Output of a DFT surrogate for real and hypothetical materials (not simulated directly).

| Formula | Symmetry | Case | Theory | Remark | Result |
|---|---|---|---|---|---|
| barium copper arsenide BaCuAs | P63/mmc | As_Cu + Cu_As antisite pair, charge: 0 | ML-DFT-r2SCAN | - | close anti-site pair energy 2.4 eV |
| monolayer MoSi2N4 contacted by TiTe2 | - | - | ML-r2SCAN+rVV10 with HSE06 band edges | this method failed a lab check | ΦBn 1.4 eV |
| monolayer WS2 with an a-Be2Tm2O5 overlayer | - | - | ML-r2SCAN with hybrid band edges | a learned potential made the glass; this method failed a lab check; 4f levels left out | band offset CBM(Be2Tm2O5) − CBM(WS2) 3.2 eV |
| crystalline Ir3Cu deposited on a-ZrO2 | - | - | ML-DFT-r2SCAN | a learned potential made the glass | unrelaxed work of separation 1.4 J/m2 |